A fitted model's guesses for materials that may not exist (not first-principles results)

Al2Pt(BO3)2F2 (space group I41/amd), Pt vacancy, in the growth that favours it most | ML-r²SCAN with HSE06 band edges (remark: further charges may be stable) | formation energy with Fermi level in mid gap 1.8 eV
zinc(II) sulfide (space group P63mc), lithium in an interstitial position | an ML model of the study of a defect (r²SCAN, against HSE06's band edges) (remark: further charges may be stable) | defect's formation energy in mid-gap, under the growth that favours it 0.4 eV
Cu2ZnSiTe2Se2 (space group C2), gallium at the silicon position | an ML model of the study of a defect (r²SCAN, against HSE06's band edges) (remark: further charges may be stable) | defect's formation energy in mid-gap, under the growth that favours it 0.0 eV
Mg3BeS4 (space group P-43m), sulfur self-interstitial, growth conditions most conducive to defect formation | ML-r²SCAN with HSE06 band edges (remark: further charges may be stable) | formation energy with Fermi level in mid gap 1.3 eV
ordered SnSe0.25S0.75 (space group P-1), nitrogen at the sulfur position | an ML model of the study of a defect (r²SCAN+rVV10, against HSE06's band edges) (remark: further charges may be stable) | defect's formation energy in mid-gap, under the growth that favours it 1.9 eV
Ag3NbTe4 (space group P-43m), niobium on the silver site, growth conditions most conducive to defect formation | ML-r²SCAN+rVV10 with HSE06 band edges (remark: further charges may be stable) | formation energy with Fermi level in mid gap 2.1 eV
lithium dimolybdate (space group P-1), lanthanum at the lithium position, growth conditions most conducive to defect formation | ML-r²SCAN with HSE06 band edges (remark: further charges may be stable) | formation energy with Fermi level in mid gap 0.3 eV
Sr4Ga2O7 (space group P21/c), Ca on Sr's site, in the growth that favours it most | ML-r²SCAN with HSE06 band edges (remark: further charges may be stable) | formation energy with Fermi level in mid gap 0.2 eV
ordered In0.75Al0.25Sb (space group P-43m), hydrogen in an interstitial position | an ML model of the study of a defect (r²SCAN+rVV10, against HSE06's band edges) (remark: further charges may be stable) | defect's formation energy in mid-gap, under the growth that favours it 1.9 eV
BaAgScTe2S (space group Cmcm), tellurium monovacancy, growth conditions most conducive to defect formation | ML-r²SCAN+rVV10 with HSE06 band edges (remark: further charges may be stable) | formation energy with Fermi level in mid gap 2.3 eV
tungsten disulphide (space group R3m), tungsten self-interstitial, growth conditions most conducive to defect formation | ML-r²SCAN+rVV10 with HSE06 band edges (remark: further charges may be stable) | formation energy with Fermi level in mid gap 4.8 eV
InGeTe3 (space group P-31m), bromine at the tellurium position, growth conditions most conducive to defect formation | ML-r²SCAN+rVV10 with HSE06 band edges (remark: further charges may be stable) | formation energy with Fermi level in mid gap 0.3 eV
Ag2CdGeS4 (space group Pmn21), Ge on Cd's site, in the growth that favours it most | ML-r²SCAN with HSE06 band edges (remark: further charges may be stable) | formation energy with Fermi level in mid gap 0.9 eV
ordered In0.25Al0.75N (space group Cm), tin at the indium position | an ML model of the study of a defect (r²SCAN, against HSE06's band edges) (remark: further charges may be stable) | defect's formation energy in mid-gap, under the growth that favours it 0.1 eV
Zn2BeSe3 (space group Cmc21), fluorine at the selenium position | an ML model of the study of a defect (r²SCAN, against HSE06's band edges, with one trapped carrier's self-interaction removed) (remark: further charges may be stable) | defect's formation energy in mid-gap, under the growth that favours it 2.0 eV
Na2ZnGeSe2S2 (space group C2), S on Se's site, in the growth that favours it most | ML-r²SCAN with HSE06 band edges (remark: further charges may be stable) | formation energy with Fermi level in mid gap 0.0 eV
ordered ZnTe0.125Se0.875 (space group F-43m), carbon at the tellurium position, growth conditions most conducive to defect formation | ML-r²SCAN with HSE06 band edges (remark: further charges may be stable) | formation energy with Fermi level in mid gap 2.9 eV
YBO3 (space group Cmcm), Y vacancy, in the growth that favours it most | ML-r²SCAN+rVV10 with HSE06 band edges (remark: further charges may be stable) | formation energy with Fermi level in mid gap 1.0 eV
gallium(III) antimonide (space group F-43m), thallium at the gallium position, growth conditions most conducive to defect formation | ML-r²SCAN+rVV10 with HSE06 band edges (remark: further charges may be stable) | formation energy with Fermi level in mid gap 0.4 eV
CsAgO (space group I4/mmm), strontium at the silver position, growth conditions most conducive to defect formation | ML-r²SCAN+rVV10 with HSE06 band edges (remark: further charges may be stable) | formation energy with Fermi level in mid gap 2.5 eV
YSF (space group P4/nmm), H on S's site, in the growth that favours it most | ML-r²SCAN with HSE06 band edges (remark: further charges may be stable) | formation energy with Fermi level in mid gap 0.4 eV
Th2Se5 (space group Pbcn), Th on Se's site, in the growth that favours it most | ML-r²SCAN+rVV10 with HSE06 band edges (remark: further charges may be stable) | formation energy with Fermi level in mid gap 4.9 eV
aluminium nitride (space group P63/mmc), lead at the aluminum position | an ML model of the study of a defect (r²SCAN+rVV10, against HSE06's band edges, with one trapped carrier's self-interaction removed) (remark: further charges may be stable) | defect's formation energy in mid-gap, under the growth that favours it 5.6 eV
LaSb3O9 (space group Cmcm), Cl on O's site, in the growth that favours it most | ML-r²SCAN with HSE06 band edges (remark: further charges may be stable) | formation energy with Fermi level in mid gap 1.0 eV